Values estimated by a neural network for real and hypothetical materials (not calculations).

Re3Ge7 (Cmcm, no. 63) / ML-r2SCAN / resistivity at 300 K 141 μΩ cm